Estimates, from a fitted model

# ML-estimated thermal conductivity [W m⁻¹ K⁻¹]; ML-estimated rigidity [gigapascals]; ML-estimated Debye temperature Θ_D [K]; ML-estimated formation enthalpy [eV/atom]
magnesium metaborate (P42/mbc, #135): 14 97 910 -2.91
Sr9CaGa2Ge3Se7: 0.76 25.1 250 -1.58
GePbS2: 0.8 17.5 190 -0.47
SnAg3I7: 0.29 6.6 110 -0.38
KSrF3 (Pm-3m): 3.0 22.6 340 -3.68
Co0.25Pt0.75As2.92: 5.1 68 340 -0.38
ScInS3: 2.6 22.9 270 -1.45
ErCoO: 7.7 68 350 -1.99
LiBiTeO: 1.2 19.4 190 -1.07
Ta2Tl6MoWSe12: 0.48 13.1 130 -0.56
TeVCu2: 4.4 31.0 210 -0.15
ScSiTe3: 1.8 17.0 190 -0.80
Fe2VGe (Fm-3m): 18 95 470 -0.25
Al2GeO5: 8 92 720 -2.93
Mg1.6Cd6.4Sn3Ge: 4.9 21.5 200 -0.08
Zr0.65Ti0.35CoSb: 12 79 400 -0.73
NaH4O2F (Pmc21, #26): 2.2 10.1 360 -1.50
Zn2Sc3SrAs5: 1.8 41.2 300 -1.06
In0.11Sn0.89Te: 1.6 19.9 190 -0.30
NiSc6S2 (P-62m, #189): 4.8 35.1 340 -1.09
V2CrS4: 3.4 54 410 -1.10
GeNiZr: 6.7 87 440 -0.84
lutetium(III) bromide: 1.5 9.2 140 -2.12
Cu0.75Ag0.196Na0.004InTe2: 1.8 18.0 190 -0.32